These calculated values have been blurred a little, so none is exact

At the approximate HSE06 level, a C–vacancy defect pair (C_Si–Va_N) in β-trisilicon tetranitride (remark: C_Si–v_N can rearrange into a lower defect) shows an Eb (energy released on pairing) for neutral defects of 2.23 eV.

According to approximate HSE06, a C–C defect pair (C_As–C_As) in zinc-blende gallium monoarsenide (F-43m) has an Eb (energy released on pairing) for neutral defects of -0.2 eV.

According to approximate HSE06, N on O's site next to a vacancy of O in cubic Sc2O3 (Ia-3) has an Eb (energy released on pairing) for N_O^{×} + Va_O^{••} ⇌ (N_O–Va_O)^{••} of 0.2 eV.

At the approximate HSE06 level, a Ga–W defect pair (Ga_Hf–W_Hf) in ordered Hf0.5Zr0.5O2 (Pc) (ordered alloy phase) (remark: a level of Ga_Hf–W_Hf may be missing) shows an Eb (energy released on pairing) for Ga_Hf′ + W_Hf^{••} ⇌ (Ga_Hf–W_Hf)^{•} of 0.62 eV.

According to approximate HSE06, a Mg–vacancy defect pair (Mg_Si–Va_O) in alpha-quartz silicon(IV) oxide (P3_221) has an Eb (energy released on pairing) for Mg_Si′ + Va_O^{×} ⇌ (Mg_Si–Va_O)′ of 3.11 eV.

At the approximate HSE06 level, a Hf–vacancy defect pair (Hf_Ge–Va_O) in alpha-quartz germanium(IV) oxide shows an Eb (energy released on pairing) for Hf_Ge^{×} + Va_O^{×} ⇌ (Hf_Ge–Va_O)^{×} of -0.41 eV.

According to approximate HSE06, a Li–Li defect pair (Li_Ga–Li_i) in wurtzite gallium mononitride (P6_3mc) has an Eb (energy released on pairing) for neutral defects of 3.92 eV.

According to approximate HSE06, a Mg–S defect pair (Mg_Hf–S_O) in monoclinic hafnium(IV) oxide (P2_1/c) has an Eb (energy released on pairing) for neutral defects of 4.5 eV.

At the approximate HSE06 level, a B–H defect pair (B_Be–H_i) in wurtzite beryllium monoxide (P6_3mc) shows an Eb (energy released on pairing) for B_Be^{•} + H_i′ ⇌ (B_Be–H_i)^{×} of 1.2 eV.

At the approximate HSE06 level, a Sn–Si defect pair (Sn_Si–Si_i) in elemental silicon-I shows an Eb (energy released on pairing) for neutral defects of 0.03 eV.

According to approximate HSE06, Ca on Al's site next to S on N's site in wurtzite AlN (P63mc) has an Eb (energy released on pairing) for Ca_Al′ + S_N^{•} ⇌ (Ca_Al–S_N)^{×} of 0.3 eV.

At the approximate HSE06 level, a Nb–O defect pair (Nb_W–O_Se) in 2H-tungsten(IV) selenide shows an Eb (energy released on pairing) for EF = Ev + Eg/2 of -0.16 eV.

At the approximate HSE06 level, Nb on Zr's site next to interstitial F in monoclinic ZrO2 (P21/c) (remark: Nb_Zr–F_i can rearrange into a lower defect; F_i can rearrange into a lower defect) shows an Eb (energy released on pairing) for Nb_Zr^{×} + F_i′ ⇌ (Nb_Zr–F_i)′ of 0.32 eV.

At the approximate HSE06 level, a Si–vacancy defect pair (Si_Y–Va_Y) in cubic yttrium sesquioxide (remark: the host may rearrange around Si_Y–v_Y(-4); Si_Y–v_Y(-4) may not be converged) shows an Eb (energy released on pairing) for Si_Y′ + Va_Y′′′ ⇌ (Si_Y–Va_Y)′′′′ of 0.52 eV.

According to approximate HSE06, a F–F defect pair (F_O–F_i) in bixbyite diindium trioxide (Ia-3) (remark: F_i can rearrange into a lower defect) has an Eb (energy released on pairing) for F_O^{•} + F_i^{×} ⇌ (F_O–F_i)^{•} of 0.67 eV.

At the approximate HSE06 level, a B–B defect pair (B_N–B_N) in h-boron nitride (P6_3/mmc) shows an Eb (energy released on pairing) for neutral defects of 3.32 eV.